All results below come from a machine-learned surrogate that estimates what the named method would give; none is a calculation or measurement. Some random noise has been added.

Our ML-predicted DFT-HSE06 estimate of the trap binding energy (last interstitial only, all species neutral, positive if trapped) for a single platinum interstitial held at the vacancy-dopant cluster Zn2V in Si-I is 3.4 eV.
When the Se_Si–Ta_Ge pair in zincblende Si₀.₅Ge₀.₅ (ordered mixed crystal) is treated with ML-predicted DFT-HSE06, the binding energy (positive if they attract) (between neutral defects) is about 1.09 eV.
The short answer is that the ML-predicted r2SCAN+rVV10 relaxed work of separation (cost per unit area of detaching the film, with the impurity on the more favourable face) for Pd(111) on WO3(010) (monoclinic tungsten trioxide type) with 3.6 aluminum atoms per square nanometre trapped beneath the film (remark: this method failed a lab check: a work of adhesion's change between two substrates) is 1.4 J m-2.
Entry for Al3Sc(111) on B-terminated HfB2(0001) (aluminium diboride type) with nitrogen impurities at 1.2e15 cm⁻² between them (remark: this method has passed no lab check, and failed one on pairs that react): ML-predicted r2SCAN+rVV10 relaxed interfacial work of separation = 1.3 J m-2.
In this work, the segregation energy (minimum dopant energy over interface sites minus its energy within the semiconductor) for substitutional carbon sitting between the Zr5Ge3 film and the SiGe(100) surface (remark: an idealized interface) at the ML-predicted DFT-r2SCAN level is -1.7 eV.
